Predictions of a model fitted to DFT for materials that may not exist.

crystal  symmetry  case  method  remark  result
Al8C3N4  R-3m  -  ML-r²SCAN  -  E_form -0.84 eV atom⁻¹
RhLa₅Sb₄  P4/nmm  -  ML-r2SCAN+rVV10  -  modulus of rigidity (G) 28.2 GPa
Ga6Ir2Rh  P-3m1  -  ML-r²SCAN  -  plasma frequency 5.54 eV
AlNaP₂S₆  C2  -  ML-HSE  -  predicted bandgap 3.73 eV
In₂Pd₄Ba₃  P3̄  -  ML-r²SCAN  -  K0 42.6 GPa
Hf3ZrS8  R-3m  Co on Zr's site  ML-r2SCAN+rVV10 with HSE06 band edges  further charges may be stable  (+1/0) donor level above the valence band 0.30 eV
SrₓPb₁₋ₓSnO₃ (x = 0.5)/SrSnO₃ interface, coherently strained to (001)-oriented KTaO₃  -  -  an ML model of a dielectric-dependent hybrid + SOC  this method failed a lab check  barrier height for electrons going from Sr₀.₅Pb₀.₅SnO₃ to SrSnO₃ -0.12 eV
3C-Ag(110)/orthorhombic BaCu₂S₂(101) interface  -  -  ML-r2SCAN+rVV10 with HSE06 band edges  this method failed a lab check  electron barrier height 1.19 eV
La₅Ge₂Cu(110) surface  I4/mcm  -  ML-r²SCAN  -  vacuum work function 2.68 eV
In₄ZnP₄S(112̄0) surface  R3m  from the bulk band edges  ML-HSE  -  ionisation energy 5.47 eV
Mo₂SeS₃  P3m1  vacancy on the sulfur sublattice  ML-HSE  further charges may be stable  (0/-1) acceptor level above the valence band 0.87 eV
C10H8F3NO  P-1  -  ML-r2SCAN+rVV10  -  K0 13.3 GPa